Approximate values from a learned model for known or invented materials (not calculations)

With ML-r2SCAN meta-GGA, we obtain for Bi2OSe2 (Cmc21) a refr. index of 3.5.
Calculations on LiZn4As3 (R-3m) with ML-r2SCAN meta-GGA yield a refr. index of 3.7.